# Learned estimates of DFT results for materials that may not exist

When dilute substitutional N in carbon (R-3m) is calculated with ML-r²SCAN+rVV10, the ΔH_sol (elemental solute reference) is 0.78 eV.

We ran ML-DFT-r2SCAN on V4YSi8 (I4/mmm) and found that its bulk elastic modulus is 160 GPa.

We ran ML-DFT-r2SCAN on strontium metavanadate (C2/m) and found that its hole effective mass is 4.0 m0.

We ran ML-r²SCAN+rVV10 on osmium(0001) bonded to beryllium oxide (10−10) (remark: this method failed a lab check) and found that its interface separation energy is 0.86 J/m^2.

We ran ML-r²SCAN+rVV10 on a-ZrO2-SrO-HfO2 (40 mol% SrO and 13 mol% HfO2, balance ZrO2) (remark: a learned potential made the glass) and found that its Young's modulus of elasticity is 93 GPa.

We ran ML-DFT-r2SCAN on the Sn impurity in Co at T = 650 K and found that its Gibbs free energy of grain boundary segregation is -0.64 eV.

We ran ML-r²SCAN with HSE06 band edges on an O interstitial in TiSe3O8 (Ia-3) (in the growth that favours it most) (remark: further charges may be stable) and found that its defect formation energy at mid-gap is 2.04 eV.

When Sn4In2Al6ZrSm4 (Cmcm) is calculated with ML-DFT-r2SCAN, the shear modulus is 47.6 GPa.

We ran ML-DFT-r2SCAN on Be4NiIrPd2 (P-1) and found that its predicted energy band gap is 0.00 eV.

We ran ML-r²SCAN+rVV10 on an AgIn5Se8(001)/rhombohedral gallium oxide (10-11) junction, fit 3 (remark: this method failed a lab check) and found that its work of separation per unit area is 0.47 J/m^2.

We ran ML-DFT-r2SCAN on RhPt2Cu5Sc4Ba4 (R-3m) and found that its bulk elastic modulus is 39.4 GPa.

We ran ML-r²SCAN+rVV10 on the (110) face of Pd8CuBe3Sr6 (I4/mcm) and found that its work function φ is 2.63 eV.

We ran ML-DFT-r2SCAN on Sc3Cu2 (I4/mmm) and found that its average linear thermal expansivity at T = 300 K is 12.4 ×10⁻⁶ K⁻¹.

When Zn2MgH12N3F9 (P21/m) is calculated with ML-DFT-HSE06, the predicted energy band gap is 7.12 eV.

We ran ML-r²SCAN with hybrid band edges on amorphous Ca0.6Ta0.4O1.6 on monolayer WS2 (remark: a learned potential made the glass; this method failed a lab check) and found that its ΔE_c (barrier for electrons) is 2.69 eV.

When V5TiC4 (C2/m) is calculated with ML-DFT-r2SCAN, the shear modulus is 113 GPa.